In0.5Al0.125Ga0.375As/InGaSb (6.25% In) heterojunction on In0.125Al0.875Sb(001)
functional: ML-HSE06+SOC
remark: this method failed a lab check
Ev(In0.5Al0.125Ga0.375As) - Ev(In0.0625Ga0.9375Sb): -0.40 eV

C solute in Ir at 650 K
functional: ML-r2SCAN
grain boundary segregation free energy: -1.20 eV